Surrogate-model predictions

1. wurtzite ZnO in P63mc, N on O's site next to Nb on Zn's site: surrogate hybrid DFT (HSE06) E_b (energy cost of separating the pair) for neutral defects 2.31 eV
2. wurtzite GaN, (Cᵢ–As_N) defect complex: estimated hybrid DFT (HSE06) (remark: shallow levels aren't counted) ε(2+/1+) − E_v 1.46 eV
3. ZrSiO4 in I41/amd, Lu on Si's site next to Na on Si's site: ML-predicted hybrid DFT (HSE06) (remark: shallow levels aren't counted) ε(1−/2−) − E_v 1.71 eV
4. rutile SnO₂, (Be_Sn–Ag_Sn) defect complex: ML-hybrid DFT (HSE06) E_b (energy cost of separating the pair) for (Ag_Sn-Be_Sn)⁰ formed from Ag_Sn⁰ + Be_Sn⁰ 1.5 eV
5. 2H-WSe₂, interstitial vanadium next to a Ti substitutional on W: surrogate hybrid DFT (HSE06) E_b (energy cost of separating the pair) for (Ti_W-vanadiumᵢ)⁰ formed from Ti_W²⁻ + vanadiumᵢ²⁺ 1.8 eV
6. β-Ga2O3 in C2/m, Ge on Ga's site next to interstitial F: estimated hybrid DFT (HSE06) E_b (energy cost of separating the pair) for E_F at the CBM 0.49 eV
7. GaSb-I, (Cuᵢ–K_Ga) defect complex: ML-predicted hybrid DFT (HSE06) (remark: shallow levels aren't counted) E_c − ε(0/1−) 0.63 eV
8. 2H-WS₂, (O_S–Ga_S) defect complex: ML-hybrid DFT (HSE06) (remark: shallow levels aren't counted) E_c − ε(0/1−) 0.75 eV
9. monoclinic ZrO₂ in P2₁/c, diffusion of interstitial Co, q=+2: ML-estimated DFT (r2SCAN) migration barrier 3.08 eV
10. diamond cubic Si in Fd-3m, (Zn_Si–O_Si) defect complex: ML-predicted hybrid DFT (HSE06) (remark: shallow levels aren't counted) ε(0/1−) − E_v 1.09 eV
11. low quartz (SiO₂), (S_O–F_O) defect complex: ML-hybrid DFT (HSE06) E_b (energy cost of separating the pair) for (F_O-S_O)¹⁻ formed from F_O¹⁻ + S_O⁰ 0.72 eV
12. zinc-blende GaAs, (La_Ga–Ba_Ga) defect complex: ML-estimated hybrid DFT (HSE06) (remark: shallow levels aren't counted) ε(1+/0) − E_v 0.31 eV